Estimated by a model fitted to DFT

Mn at a site normally held by Al and N on the O sublattice side by side in θ-Al2O3 was studied in ML-predicted HSE06 (remark: shallow levels aren't counted), where its -1/-2 level, VBM-referenced equals 4.68 eV.
Within ML-HSE06, substitutional Mg on the Si site paired with Fe on the Si sublattice at nearest-neighbour distance in 4H-SiC in P63mc (remark: shallow levels aren't counted) is found to have a ε(0/-1) − E_V of 0.79 eV.
Within surrogate HSE06, a complex of substitutional S on the N sublattice and interstitial Cr in wurtzite GaN in P63mc (remark: shallow levels aren't counted) is found to have a transition level above valence band (+3/+2) of 1.09 eV.
The Cu_Si-Li_Si complex in α-quartz SiO2 was studied in estimated HSE06 (remark: shallow levels aren't counted), where its -4/-5 ionization level above the VBM equals 5.24 eV.
Within estimated HSE06, the Be_B-Zr_B pair in BN in F-43m (remark: shallow levels aren't counted) is found to have a 0/-1 thermodynamic level (from VBM) of 5.37 eV.
Br on O's site next to interstitial N in HfO2 in Pca21 was studied in estimated HSE06 (remark: shallow levels aren't counted), where its (+2/0) level measured from the valence band maximum equals 2.41 eV.
Within ML-predicted HSE06, the Ga_N-Ge_Si pair in orthorhombic Si2N2O (remark: shallow levels aren't counted) is found to have a ε(+2/+1) above the valence band maximum of 0.77 eV.
Within estimated HSE06, a nearest-neighbor pair of Ga at a P site and Cu on the In site in zinc-blende InP in F-43m (remark: shallow levels aren't counted) is found to have a ε(-1/-2) referenced to the valence band edge of 1.32 eV.